A fitted model's guesses for materials that may not exist (not simulated directly):

[ML-r²SCAN+rVV10 with HSE06 band edges] film of cubic TiN(100) on cubic Sc2O3(110) (remark: this method failed a lab check): barrier height ΦBn = 1.4 eV
[ML-r²SCAN+rVV10 with HSE06 band edges] NbS2/ML HfSe2 junction (remark: this method failed a lab check): barrier height ΦBn = 1.2 eV
[ML-r²SCAN] IrSc in contact with a-ZrO2 (remark: a learned potential made the glass): work of separation with slabs frozen at the interface geometry = 3.9 J/m2
[ML-r²SCAN] cubic InZn4Ag (F-43m): bulk modulus B0 = 77 GPa